Machine-learning estimates, not calculations

Ta on Sn's site next to interstitial Na in rutile SnO2 (P42/mnm) was studied in ML-predicted hybrid DFT (HSE06), where its binding energy (positive if they attract) (Ta_Sn(+1) + Na_i(+1) → Ta_Sn–Na_i(+2)) equals -0.28 eV.
Within estimated hybrid DFT (HSE06), substitutional bismuth neighboring substitutional silicon (BiC–SiC) in diamond (C) is found to have a binding energy (positive if they attract) (Bi_C(-1) + Si_C(0) → Bi_C–Si_C(-1)) of -1.03 eV.
Within estimated hybrid DFT (HSE06), a missing hafnium atom neighboring a native oxygen interstitial (V_Hf–O_i) in HfO2 (Pca21) is found to have a binding energy (positive if they attract) (Fermi level at the host's own trapped hole's level) of 2.52 eV.
Within ML-predicted DFT (r2SCAN), sulfur diffusing interstitially in GaAs (F-43m) (zinc-blende, charge state +2) is found to have a migration barrier of 1.07 eV.
A lithium-on-zirconium substitution neighboring a zinc-on-zirconium substitution (LiZr–ZnZr) in monoclinic ZrO2 (P21/c) was studied in ML-predicted hybrid DFT (HSE06), where its binding energy (positive if they attract) (Li_Zr(0) + Zn_Zr(0) → Li_Zr–Zn_Zr(0)) equals 1.21 eV.
Be on Si's site next to In on Hf's site in HfSiO4 (I41/amd) was studied in ML-predicted hybrid DFT (HSE06), where its binding energy (positive if they attract) (between neutral defects) equals 1 eV.
Ti on Si's site next to Ti on Si's site in β-Si3N4 (P63/m) was studied in ML-estimated hybrid DFT (HSE06), where its binding energy (positive if they attract) (between neutral defects) equals 0.09 eV.
An iodine-on-oxygen substitution neighboring a titanium-on-zirconium substitution (IO–TiZr) in HfZrO4 (Pc) (alloy in an ordered configuration) was studied in ML-predicted hybrid DFT (HSE06), where its binding energy (positive if they attract) (I_O(0) + Ti_Zr(-1) → I_O–Ti_Zr(-1)) equals 1.19 eV.